{"compound": "Be7Sb16Sn8Zn", "space_group": "I-4, tetragonal", "system": "B_i", "method": "an ML model of the study of a defect (r2SCAN+rVV10, against HSE06's band edges)", "remark": "further charges may be stable", "E_f(defect) at E_F = (E_V + E_C)/2 for the most favorable chemical potentials [eV]": 3.49}